{"compound": "rhombohedral Hf6OCl", "space_group": "No. 148", "method": "ML-r2SCAN", "elastic constant (C33) [GPa]": 200}